At the ML-DFT (r2SCAN) level, MgRh4V [C2/m] shows a sunlight absorbed by an opaque piece of 29.1 %. According to ML-r2SCAN+rVV10, Ba2Se3AuSb4 [P-4m2] has a sunlight absorbed by an opaque piece of 53.9 %. At the ML-DFT (r2SCAN) level, Zr4GaN2S [P-6m2] shows a sunlight absorbed by an opaque piece of 42.4 %. According to ML-DFT (r2SCAN), WNbZn [Fmmm] has a sunlight absorbed by an opaque piece of 39.0 %. According to ML-DFT (r2SCAN), MgSc2Ni2RuRh6 [I-4m2] has a sunlight absorbed by an opaque piece of 32.2 %. At the ML-DFT (r2SCAN) level, LaBi2Ge2 [Cm] shows a sunlight absorbed by an opaque piece of 39.1 %. According to ML-DFT (r2SCAN), Ca2Pd3PtSn4 [P-4m2] has a sunlight absorbed by an opaque piece of 31.5 %. At the ML-DFT (r2SCAN) level, Sc6PtAs2 [P-62m] shows a sunlight absorbed by an opaque piece of 51.2 %.